Surrogate-model predictions

When Fm-3m LaH2(110) deposited on R3c BiFeO3(11-20) is calculated with estimated r2SCAN+rVV10 (remark: this method failed a lab check: work of separation), the ideal work of separation (W_sep) is 3.13 J/m2.

When P21/m TaSe3(001) on Imm2 Cu2GeTe3(121) is calculated with estimated r2SCAN+rVV10, the ideal work of separation (W_sep) is 0.49 J/m2.

When P-1 HfZrO4(101) [baddeleyite (-101)] deposited on P-3m1 CaCd2P2(10-11) is calculated with estimated r2SCAN+rVV10, the ideal work of separation (W_sep) is 1.04 J/m2.

When I4/m Zr5Te4(100) on Pmc21 ScAlN2(010) [wurtzite (10-10)] is calculated with estimated r2SCAN+rVV10 (remark: this method failed a lab check: work of separation), the ideal work of separation (W_sep) is 0.71 J/m2.

We ran estimated r2SCAN+rVV10 on Pnma PdSi(011) deposited on Cmc21 Zn2PN3(100) (remark: this method failed a lab check: work of separation) and found that its ideal work of separation (W_sep) is 1.78 J/m2.

When P21/c LaTaO4(001) deposited on P63/mmc WS2(0001) is calculated with estimated r2SCAN+rVV10, the ideal work of separation (W_sep) is 0.41 J/m2.

When Sb(0001) on TaN-ended Ta2N(11−21) (ε-Fe2N structure) is calculated with estimated r2SCAN+rVV10 (remark: this method has passed no lab check, and failed one on pairs that react), the separation work is 1.77 J/m2.

We ran estimated r2SCAN+rVV10 on Fm-3m Ag(100) deposited on Cmcm CrB(021) and found that its ideal work of separation (W_sep) is 2.78 J/m2.